At the ML-r²SCAN level, rhombohedral Ba7Zr(BO3)6 (space group #167) (evaluated at temperature T = 300 K) shows an isotopically pure lattice thermal conductivity of 1.02 W/mK.